Predictions of a model fitted to DFT (not calculations).

| Formula | Symmetry | Theory | Modulus of rigidity (G) [GPa] |
|---|---|---|---|
| Cs4TiSiAs4 | I222, orthorhombic | ML-DFT-r2SCAN | 8 |
| TiTa3Os4Pd4Zn3Al | P-43m, cubic | ML-DFT-r2SCAN | 70 |
| Sr3Ti3CuBi2O10 | P-1, triclinic | ML-DFT-r2SCAN | 34 |
| Sc20Co2Sb3Ru25 | Cmmm, orthorhombic | ML-DFT-r2SCAN | 80 |
| CrNi6Cu | P4/mmm, tetragonal | ML-DFT-r2SCAN | 97 |
| Ta2InSe4S6 | P2_1, monoclinic | ML-r2SCAN+rVV10 | 14 |
| ordered MgCoSn0.5Ge0.5 | P4/nmm, tetragonal | ML-DFT-r2SCAN | 46 |
| EuZn5 | P6/mmm, hexagonal | ML-DFT-r2SCAN | 43 |
| Rh3NbO7 | Pnma, orthorhombic | ML-DFT-r2SCAN | 89 |
| LiNpF6 | C2/m | ML-r2SCAN+U | 16 |
| La4Al4ZnCu3 | R3, rhombohedral | ML-DFT-r2SCAN | 27 |
| MnGa2Sn2As | P6_3mc, hexagonal | ML-r2SCAN+rVV10 | 30 |